{"formula": "Cs2NaErF6", "sg": "Fm-3m", "xc": "ML-r2SCAN+rVV10 shifted to the HSE06 gap", "refractive index at long wavelengths": 1.502}